Estimated by a model fitted to DFT

Immm Na2PtO2(001) on P-62m CaP(10-10) was studied in ML-predicted r2SCAN+rVV10, where its work of separation equals 1.09 J/m².

Within ML-predicted r2SCAN+rVV10, LaNi$_2$(100) deposited on LaSn$_3$(100) is found to have a work of separation of 2.45 J/m².

Within ML-predicted r2SCAN+rVV10, IrGe(101) deposited on RbTmO$_2$(10-11) (remark: this method failed a lab check: work of separation) is found to have a work of separation of 0.8 J/m².

CoSn$_2$(101) deposited on MoSi$_2$(001) was studied in ML-predicted r2SCAN+rVV10, where its work of separation equals 2.01 J/m².

Within ML-predicted r2SCAN+rVV10, hexagonal Zn(0001) on top of orthorhombic LaCrO3(100) (remark: this method failed a lab check: work of separation) is found to have a work of separation of 1.05 J/m².

Within ML-predicted r2SCAN+rVV10, LaCu$_2$(10-11) deposited on Bi$_2$TeO$_5$(100) (remark: this method failed a lab check: work of separation) is found to have a work of separation of 1.23 J/m².

Within ML-predicted r2SCAN+rVV10, Ru(0001) deposited on V$_2$O$_5$(001) (remark: this method failed a lab check: work of separation) is found to have a work of separation of 1.3 J/m².